Wherever a method is named below, the value is a machine-learned estimate of what it would give, not a calculation or measurement. Some random noise has been added.

Using ML-predicted HSE06, we find that the binding energy (neutral pair relative to its separate neutral parts, positive if bound) for Sc at an interstitial site in the first coordination shell of the W_Ce substitutional defect in fluorite CeO2 is about 1.1 eV.
The ML-predicted HSE06 value of the defect-defect binding energy for the As_Ge substitutional defect next to the S_O substitutional defect in rutile GeO2 (remark: all defects neutral) is 0.1 eV.
We report the ML-predicted HSE06 defect binding energy (pair and separate parts all uncharged, positive means bound) for Si on the Ge sublattice as a nearest neighbour of an interstitial N atom in rutile GeO2 as 0.47 eV.
The ML-predicted HSE06 value of the binding energy (drop in energy from two distant neutral defects to one neutral pair) for a single Sr atom replacing Al in the first coordination shell of N occupying one As site in AlAs (F-43m) is 1.6 eV.
Going by ML-predicted HSE06, the neutral-state binding energy for a single Cl atom replacing Se and one vanadium atom in an interstitial position side by side in bulk 2H-WSe2 should be 0.2 eV.
Entry for the first-neighbour pair formed by an interstitial vanadium atom and the Al interstitial in bulk 2H-WSe2 (remark: all defects neutral): ML-predicted HSE06 binding energy = about 1.0 eV.
Property: neutral-state binding energy; system: the first-neighbour pair formed by substitutional N on the Se site and the Ag-on-W substitution in bulk 2H-WSe2; ML-predicted HSE06 value: 0.2 eV.
